Within ML-r2SCAN+rVV10, C12H14N2O (P-1) is found to have an electron effective mass of 5.3 m_e.
Sr₂IrSbO₆ (#14) was studied in ML-r2SCAN+U, where its electron effective mass equals 0.66 m_e.
LiSnCl₃ (lithium tin chloride) (#12) was studied in ML-r2SCAN+rVV10, where its electron effective mass equals 0.75 m_e.
LaMg3Ga3TeO12 (P63/mmc) was studied in ML-r2SCAN, where its electron effective mass equals 0.41 m_e.